Neural-network predictions for materials that may not exist (not simulated directly):

We ran ML-r2SCAN with HSE06 band edges on La4Rh3/AlGaN2(0001) (remark: this method failed a lab check) and found that its n-SBH is 0.92 eV.

When the tetragonal LaCoB (001) surface (P4/nmm) is calculated with ML-LDA, the work function Φ is 3.18 eV.

We ran ML-r2SCAN on hexagonal AlMg4Os2H13 (P63/mmc) and found that its ε(0) is 15.2.

When the tetragonal Re5Cu3 (101) surface (I4/mcm) is calculated with ML-r2SCAN, the E_surf is 2.66 J/m^2.

We ran ML-DD-RSH-CAM on an O vacancy defect (v_O) in sillenite Bi12GeO20 (remark: further charges may be stable) and found that its (0/+) charge transition level above the VBM is 3.25 eV.

We ran ML-r2SCAN with HSE06 band edges on LaIr2 on AlN(0001) (remark: this method failed a lab check) and found that its n-SBH is 3.01 eV.

When hexagonal Ca6CoN5 (P63/mcm) is calculated with ML-HSE06, the high-frequency dielectric constant ε∞ is 5.13.

We ran ML-r2SCAN+rVV10 on a-Ta2O5–HfO2–MgO (56.2 mol% Ta2O5, 31.2 mol% HfO2, 12.5 mol% MgO) (remark: a learned potential made the glass) and found that its volumetric mass density is 7.79 g/cc.

We ran ML-HSE06 on S vacancy in AgAlS2 (I-42d) (remark: further charges may be stable) and found that its (−/0) charge transition level above the VBM is 2.73 eV.

When monoclinic Na5Mn2GaF12 (P21/c) is calculated with ML-r2SCAN+U, with HSE06's ε∞, the ε(0) is 9.1.

We ran ML-r2SCAN on tetragonal LaPd5Mn2 (I4/mmm) and found that its bulk elastic modulus is 125 GPa.

When the monoclinic LaAgAl4 (100) surface (C2/m) is calculated with an ML model of the study of adsorption in HSE06+D4 (starting from r2SCAN's structures), the energy of adsorption of fluorine from D4-corrected HSE06 is -2.18 eV.

We ran ML-r2SCAN on tetragonal V3Cr2Ge2As2O7 (I-4m2) and found that its ΔEf is -1.69 eV atom⁻¹.

We ran ML-r2SCAN on orthorhombic Sr3Co2Ag9 (Immm) and found that its bare plasma frequency ωpl is 3.19 eV.

We ran ML-r2SCAN+rVV10 with HSE06 band edges on the ScNi2(110) (Fd-3m)/Ca4As2O(001) (I4/mmm) interface, fit 2 (remark: this method failed a lab check) and found that its n-SBH is 0.44 eV.

When AgZn on Ga2AsSb(001) is calculated with ML-r2SCAN, the γ_int is 0.63 J/m^2.

We ran ML-r2SCAN on a-Al2O3–SnO2–In2O3 (30.8 mol% Al2O3, 49.6 mol% SnO2, 19.5 mol% In2O3) (remark: a learned potential made the glass) and found that its total dielectric constant (electronic + ionic) is 12.7.

When tetragonal MgFe2Te4 (I-42m) is calculated with ML-r2SCAN+rVV10, the electron effective mass m* is 2.16 mₑ.

When orthorhombic Bi2Se2S (Pnma) is calculated with ML-r2SCAN (remark: without LO-TO splitting), the highest Γ-point phonon frequency is 263 cm⁻¹.

We ran ML-r2SCAN+rVV10 on K2NpGeSe4 (Amm2) and found that its valence-band hole effective mass is 1.36 mₑ.

We ran ML-r2SCAN+rVV10 on orthorhombic As2O5 (Pnma) (remark: without LO-TO splitting) and found that its highest Γ-point phonon frequency is 1012 cm⁻¹.

When a-B0.56Al0.33Y0.11ON0.33 is calculated with ML-r2SCAN+rVV10 (remark: a learned potential made the glass), the Young's modulus is 100 GPa.

We ran ML-r2SCAN on the (02-21) surface of GeSiP2 (R3m) and found that its E_surf is 0.74 J/m^2.

We ran ML-r2SCAN+rVV10 with HSE06 band edges on the PtSi(101) (Pnma)/ZrO2(110) (Pca21) interface (remark: this method failed a lab check) and found that its n-SBH is 1.98 eV.

We ran ML-r2SCAN on paired V-on-Sn and Sn-on-V antisites in trigonal Hf3VNi3Sn3Pd3 (P3m1) (charge: 0) and found that its E_f (close antisite pair) is 1.36 eV.

We ran ML-r2SCAN on amorphous Ta55Co38Zr7 alloy (at.%) (remark: a learned potential made the glass) and found that its formation energy per atom (E_form) is 0.04 eV atom⁻¹.

When orthorhombic Rb(HF)(H2PO4) (Pna21) is calculated with ML-r2SCAN, the ε(0) is 5.45.

We ran ML-r2SCAN on the rhombohedral Rh2Ta3 (11-23) surface (R-3c) and found that its work function Φ is 4.22 eV.

When tantalum in rhodium at 850 K is calculated with ML-r2SCAN, the free energy change per solute atom on segregation from the bulk to grain boundaries is -0.18 eV.

When F on Se's site in InGeSe (R-3m) is calculated with ML-HSE06 (remark: further charges may be stable), the (0/+) charge transition level above the VBM is 0.67 eV.

We ran ML-r2SCAN on Re3Ir/Al2O3 (remark: a learned potential made the glass) and found that its work of adhesion Wad for rigid separation is 1.96 J/m^2.

When orthorhombic Ba5LaIn6 (Immm) is calculated with ML-r2SCAN, the rigidity modulus is 15.1 GPa.